Estimates, from a fitted model

Columns: ML-estimated formation energy [eV/atom]; ML-estimated Debye temperature [K]; ML-estimated volume per atom [Å³]
ZnF₄ [P2₁/c] | -1.48, 320, 12.69
Mg₆Pr₂B₄O₁₅ | -3.16, 569, 10.65
NiCe₃ | -0.23, 144, 27.9
CsBrF₂ [Pnma] | -1.87, 141, 24.5
NiCNO | -0.45, 420, 11.09
CuRbF₂ | -2.11, 206, 19.21
Er₂Si₃O₉ | -3.50, 484, 12.77
RbTlBr4 | -1.08, 104, 37.3
NaPS3 | -0.71, 224, 23.3
TlDy₃ | -0.35, 169, 27.9
NiBr₂O₆ | -0.25, 288, 13.97
RePd | -0.04, 383, 14.50
Nb₁₂.₁₂Ni₀.₈₈ [R3̄m] | -0.03, 281, 17.60
Mg₂SiGe₂ | -0.16, 324, 19.70
Fe5Bi3O12 [Ia-3d] | -1.54, 365, 13.39
Ir₂SeO₆ | -0.82, 341, 11.73
Mn₃Sb₂ | -0.16, 226, 19.58
Bi₃Tl₂S₁₂ | -0.26, 178, 24.9
LiAsH₂O₃ | -1.44, 322, 11.42
Tb4Ta2Se2O9 | -3.32, 338, 14.80
HgDy₂Br₇ | -1.79, 122, 32.4
CeB₃ [Pm3̄m] | -0.63, 549, 11.97
Zn₂Tb₂O₅ | -2.94, 395, 13.16
V₁.₂₇Nb₀.₇₃SC | -0.87, 530, 12.33
Fe₃Mg | 0.04, 395, 13.52
RhYO₃ | -2.50, 472, 11.33
Li₆Ge₂O₇ | -2.27, 594, 10.22
Sm₆Cd₄SiSn₆S₂₇ | -1.22, 257, 23.0
Ta₂RbCs₂F₁₃ | -3.38, 154, 18.26
AgCs₃O₂ | -1.09, 131, 29.1
TiCuF6 | -2.95, 324, 12.87
CdNa₄Sb₂ | -0.43, 191, 31.8